compound, space group, theory, result
orthorhombic RbV₂SbO₈, Pca2₁, ML-r2SCAN, effective mass of holes 7.2 m_0
monoclinic dibismuth trimolybdenum dodecaoxide, C2/c, ML-r2SCAN, effective mass of holes 1.89 m_0
ZnB4O7, Pmn21, "an ML model of a calculation of effective masses (r²SCAN on HSE06's structure, without spin-orbit coupling)", average effective mass of holes 3.5 m_0
monoclinic Gd₃NbO₇, Pc, ML-r2SCAN, effective mass of holes 4.5 m_0
La2BiCuS5, Pnma, "ML-HSE06 with spin-orbit coupling where it matters, averaged at 300 K, over all directions", direction-averaged hole mass from HSE06 1.60 m_0
tetragonal Mg₃Fe₄Ag₃SeF₂₅, P4₂nm, ML-r²SCAN+U, effective mass of holes 7.0 m_0
monoclinic Bi₂CuCoO₆, C2/m, ML-r²SCAN+U, effective mass of holes 1.86 m_0
triclinic Rb₄GeO₄, P-1, ML-r2SCAN, effective mass of holes 12.6 m_0
Ca2Sn2S5, Cmc21, ML-r²SCAN+rVV10, effective mass of holes 1.21 m_0
TlTiS4, P21/c, ML-r²SCAN+rVV10, effective mass of holes 1.13 m_0
ThSe2Br2, C2/m, ML-r²SCAN+rVV10, effective mass of holes 2.14 m_0
monoclinic strontium dialuminate, C2/c, "ML-r²SCAN, without spin-orbit coupling, averaged at 300 K, over all directions", average effective mass of holes 2.24 m_0
monoclinic K₂(O₂)Br, C2/m, ML-r²SCAN+rVV10, effective mass of holes 8.0 m_0
monoclinic K₂CeBr₄I₂, C2/m, ML-r²SCAN+U+rVV10, effective mass of holes 2.33 m_0
orthorhombic Co₂FeSbO₆, Pna2₁, ML-r²SCAN+U, effective mass of holes 9.4 m_0
orthorhombic Li₂PtSe₂, Immm, ML-r2SCAN, effective mass of holes 0.95 m_0